- RbBa2Sr2Ca2H5S4 (Ccce): ML-HSE06 hybrid DFT estimated band-gap energy 3.38 eV
- SrLa2Sb2TeSe8 (Pm): ML-HSE06 hybrid DFT estimated band-gap energy 0.57 eV
- K2HfICl5 (I4mm): ML-HSE06 hybrid DFT estimated band-gap energy 4.10 eV
- C8H24Cl2N4 (P21/c): ML-HSE06 hybrid DFT estimated band-gap energy 6.82 eV
- AlI2·H2O (Pnma): ML-HSE06 hybrid DFT estimated band-gap energy 3.88 eV
- RbPd2Se3 (R-3m): ML-HSE06 hybrid DFT estimated band-gap energy 1.28 eV
- magnesium indium gallium oxide MgInGaO4 (Imma): ML-HSE06 hybrid DFT estimated band-gap energy 3.85 eV
- titanium manganese cobalt oxide TiMnCo2O6 (Pc): ML-HSE06 hybrid DFT estimated band-gap energy 2.26 eV
- Na4Si3MoSe11 (P21/m): ML-HSE06+D3 estimated band-gap energy 1.36 eV
- AlPSeS3 (P1): ML-HSE06 hybrid DFT estimated band-gap energy 3.05 eV
- sodium calcium titanium oxide Na4CaTiO12 (I4/m): ML-evGW0 estimated band-gap energy 6.39 eV
- rubidium strontium cadmium antimonide Rb2SrCdSb2 (Pmc21): ML-HSE06 hybrid DFT estimated band-gap energy 0.80 eV
- lutetium zirconium tungsten oxide LuZr6WO16 (I422): ML-HSE06 hybrid DFT estimated band-gap energy 2.05 eV
- K3Ba3Li6La2Sb7 (Cmm2): ML-GW (G0W0@r²SCAN) estimated band-gap energy 1.34 eV
- Ta2O3(SO3)2 (P21/c): ML-HSE06 hybrid DFT estimated band-gap energy 4.12 eV
- Cs2CaSn (P3): ML-HSE06 hybrid DFT estimated band-gap energy 0.68 eV
- LuAuS (Pmma): ML-HSE06 hybrid DFT estimated band-gap energy 0.00 eV
- TlAs3O6 (P-1): ML-HSEsol estimated band-gap energy 4.20 eV
- bismuth indium oxide BiInO3 (P-1): an ML model of an optimally tuned hybrid with spin-orbit coupling estimated band-gap energy 3.73 eV
- magnesium zinc mercury telluride Mg3ZnHg4Te8 (P1): ML-HSE06 hybrid DFT estimated band-gap energy 1.46 eV
- Ca3GaSn3 (C2/m): ML-HSE06 hybrid DFT estimated band-gap energy 0.00 eV
- ZnBe4S5 (P21): ML-HSE06 hybrid DFT estimated band-gap energy 4.48 eV
- barium magnesium zinc oxide BaMg8Zn6O15 (Cmmm): ML-GW (G0W0@r²SCAN) estimated band-gap energy 4.45 eV
- hafnium tantalum silicide Hf5TaSi4 (P4/m): ML-HSE06 hybrid DFT estimated band-gap energy 0.00 eV